Neural-network predictions for possibly hypothetical materials (not calculations).

Fr3OsH7 (#42) by ML-r²SCAN (remark: without LO-TO splitting) -> highest Γ-point phonon frequency 1929 cm-1
LiGaO2(010)/Cr(110) interface by ML-r2SCAN+rVV10 with HSE06 band edges -> electron Schottky barrier 0.96 eV
Ga0.6875Al0.3125As–Ga0.25Al0.75As heterointerface, (001) orientation, at the in-plane lattice constant of InP by ML-HSE06+SOC (remark: this method failed a lab check) -> valence-band edge of Al0.3125Ga0.6875As above that of Al0.75Ga0.25As 0.26 eV
MgNbP2 (#141) by ML-HSE -> predicted band gap 0.00 eV
glassy Si35.3Al2.3O39.3N23.1 by an ML model of a learned potential -> mass per unit volume 2.61 g/cm3
Pnma Ru4Si3(001)/Fd-3m Ca2Nb2O7(110) contact by ML-r2SCAN+rVV10 with HSE06 band edges (remark: this method failed a lab check) -> electron Schottky barrier 0.64 eV
Zr10Al3Ga3N2(102) (#129) by ML-r²SCAN -> WF 3.72 eV
Ta2Fe3Co4Au9 (#123), neutral vacant cobalt site, Co-rich limit by ML-r²SCAN -> formation energy 0.70 eV